ML estimates for known or invented materials (not simulated directly).

ML-HSE06+D3 run on SiMgO3 in No. 2 finished: predicted band gap = 6.70 eV
ML-DFT-HSE06 run on Sn3GeS8 in No. 12 finished: predicted band gap = 1.84 eV